A fitted model's guesses for real and hypothetical materials

rhombohedral PtFe3Y2 [R-3m] was studied in ML-DFT-r2SCAN, where its modulus of rigidity (G) equals 53 GPa.